Neither calculated nor measured, every value below is a machine-learned model's estimate of what the named method would find. Some random noise has been added.

The ML-estimated r2SCAN result for the relaxed adhesion energy (work per area to split the interface, minimized over which surface keeps the impurity) of an interface holding 1.2e15 Si atoms per square centimetre between NiAl(110) and fluorite-type CoSi2(111) (remark: not checked against measurements) is about 1.53 J/m2.
Checked the ML-estimated HSE06 pair binding strength (energy by which the neutral pair lies below its separate neutral constituents) for the nearest-neighbour pair of interstitial Pt and the Cl interstitial in 4H-SiC and got 2.7 eV.
The ML-estimated r2SCAN value of the relaxed separation work (lower of the values for leaving the impurity on the film or on the substrate) for a film of Co(0001) on zircon-type ScPO4(100) with N at a dose of 1.1e15 cm^-2 at the interface (remark: not checked against measurements) is 0.3 J/m².
The pair binding energy (neutral charge states, negative if unbound) for a defect pair in SiGe (F-43m) with Ru at a site normally held by Si next to substitutional Ni on the Ge site, according to ML-estimated HSE06, is 0.1 eV.
ML-estimated HSE06 | one F atom in place of a host N atom immediately neighbouring an interstitial Ag atom in GaN (remark: all defects neutral) | pairwise binding energy | about 2.3 eV
The entry for the Tl(0001)/TaN-ended TaN(11-21) (ε-TaN structure) interface with 12.4 atoms/nm² of Al (remark: this method has passed no lab check, and failed one on pairs that react) records the ML-estimated r2SCAN+rVV10 relaxed work of separation (cost per unit area of detaching the film, with the impurity on the more favourable face) as 1.60 J/m².
According to ML-estimated HSE06, the binding energy (neutral pair relative to its separate neutral parts, positive if bound) for a single Na atom replacing Ge paired with interstitial B at nearest-neighbour distance in germanium equals 3.9 eV.
Entry for Ta at an interstitial site at the buried interface of amorphous HfO2-covered Si(001) (remark: an idealized interface; a learned potential made the glass): ML-estimated r2SCAN best-site segregation energy = about 0.4 eV.
The predicted interstitial binding energy (relative to the existing neutral cluster and a distant neutral interstitial, positive if bound) for the Na interstitial bound to the dopant-decorated vacancy Se3V in Ge, using ML-estimated HSE06, is 1.9 eV.
ML-estimated r2SCAN | an overlayer of Cu3Au(111) on CrB-type VB(101) with 1.3e15 atoms/cm² of H at the buried interface (remark: not checked against measurements) | relaxed interfacial work of separation | 1.1 J/m²
The table lists the ML-estimated r2SCAN best-site segregation energy for B occupying one Ge site at the interface that Ge(001) forms with Yb3Ge5 (remark: an idealized interface) as -0.5 eV.
For P substituting for As next to an extra Pd atom between lattice sites in AlAs, ML-estimated HSE06 gives the neutral complex binding energy as 0.5 eV.
According to ML-estimated r2SCAN, the interfacial segregation energy for Te on the Ge sublattice at the interface of Ge(001) with an overlayer of HfRh (remark: an idealized interface) equals -2.3 eV.
Estimated neutral binding energy (referenced to the two isolated neutral defects, positive if pairing is favoured) for the Al_Si substitutional defect and one Pd atom in an interstitial position side by side in SiGe (F-43m) (ML-estimated HSE06): 1.3 eV.
The ML-estimated HSE06 result for the capture energy (drop in energy on adding one neutral interstitial to the neutral cluster) of a single C interstitial bound to a single C4V defect in silicon is about 2.7 eV.
